Surrogate-model predictions

3C-carborundum in #216, phosphorus substitutional on silicon complexed with a silicon-site vacancy by ML-predicted HSE (remark: shallow levels aren't counted) => acceptor ionization energy (0/-) 1.93 eV
m-hafnium(IV) oxide, aluminum substitutional on hafnium complexed with copper at an interstitial site by ML-predicted HSE (remark: shallow levels aren't counted) => (+/0) thermodynamic transition level above the valence band edge 2.87 eV